Machine-learning estimates, not calculations

surrogate DFT (r2SCAN) gives migration of the K_C–Va_C pair in 3C-SiC (1+ charge state) a migration barrier of 5.15 eV.
ML-estimated hybrid DFT (HSE06) predicts that an arsenic substitutional on nitrogen paired with an yttrium substitutional on gallium in hexagonal GaN (remark: shallow levels aren't counted) has a charge-state transition level (+2/+4) under the CBM of 3.18 eV.